Estimates from a network trained on simulations.

We ran ML-r²SCAN+U on Cu2Fe4Nd4Ca2O17 in P2_1/c and found that its modulus of rigidity is 82 GPa. We ran ML-r²SCAN on intermetallic LiSn4 in P-6m2 and found that its modulus of rigidity is 14.2 GPa. When NaInSn2(BO3)4 in R-3 is calculated with ML-r²SCAN, the modulus of rigidity is 58 GPa. When intermetallic Ir2Ga9 in Pc is calculated with ML-r²SCAN, the modulus of rigidity is 59 GPa. We ran ML-r²SCAN on Sr2Ga2Fe6Si3 (strontium gallium iron silicide) in P2_1 and found that its modulus of rigidity is 50 GPa. When intermetallic Ni3Ga in R-3m is calculated with ML-r²SCAN, the modulus of rigidity is 86 GPa. When U3Ti4Tl2As6C5 in Pmmm is calculated with ML-r²SCAN, the modulus of rigidity is 34.2 GPa. When RhLa8Sr14NO14 in Im-3m is calculated with ML-r²SCAN+rVV10, the modulus of rigidity is 44.8 GPa. We ran ML-r²SCAN on rubidium tetrafluoroaurate in I4/mcm and found that its modulus of rigidity is 8.0 GPa. When KAsO2F2 in Pnma is calculated with ML-r²SCAN, the modulus of rigidity is 8.5 GPa. We ran ML-r²SCAN on intermetallic Fe3Mg4 in C2/m and found that its modulus of rigidity is 37.2 GPa. When KCuNiF6 (potassium copper nickel fluoride) in F-43m is calculated with ML-r²SCAN+rVV10, the modulus of rigidity is 44.6 GPa. We ran ML-r²SCAN+D4 on Pu2SeCl2 in R-3m and found that its modulus of rigidity is 13.1 GPa. We ran ML-r²SCAN on intermetallic Hf2NiAl in I4/mmm and found that its modulus of rigidity is 50 GPa. When Sn3As4 (tin arsenide) in I-42m is calculated with ML-r²SCAN+rVV10, the modulus of rigidity is 25.1 GPa. We ran ML-r²SCAN+U on Ga2V2O7 (gallium vanadium oxide) in C2/c and found that its modulus of rigidity is 46.6 GPa.